Estimates, from a fitted model

compound | ML-estimated volume per atom [Å³]
Sm2ZnGe2: 22
Ca3AgRhO6: 12.7
SmRh2Ge2: 17.6
Cs0.7K0.3ClO3: 18.9
RbNa2Tb6BrO10: 16.2
NbNiAgO4: 11.9
KPH6NO4Cl: 11.6
Y0.02Pr0.98Mg: 29
Mg0.7Zn0.3F2: 11.0
HgC4ON2H4Br2: 14.5
hexagonal LiNiBO3 (lithium nickel borate) [P-6]: 9.1
Gd3InAs: 27
ReTe8Br6: 33
Sr2MgSb2: 33
BaNiSn: 28
Sn4SiRh6: 16.4
Nd9P2BrO18: 15.2
monoclinic NaMnSiH2SO6 [C2/c]: 11.0
CuInSe1.94Te0.06: 24
Cu3Zn5In1.84Sc0.16O11: 11.3
Ba6H7CBrO4: 18.9
TaSi2Cu4S7: 18.7
Cs2CoH2C4N4O: 18.1
La2TeSI2O2: 28